Surrogate-model predictions

TaN(10-10) (P-62m)/cubic SrTl(111) junction by surrogate r2SCAN+rVV10 => W_sep 2.8 J/m2
tetragonal Mo2B(001)/tetragonal SmSF(001) junction by surrogate r2SCAN+rVV10 (remark: this method failed a lab check: work of separation) => W_sep 2.6 J/m2
rhombohedral GaF3(0001)/cubic PbS(111) junction by surrogate r2SCAN+rVV10 => W_sep 0.7 J/m2
Pb(111)/YF3(010) by surrogate r2SCAN+rVV10 (remark: this method failed a lab check: a work of adhesion's change between two substrates) => W_sep 0.3 J/m2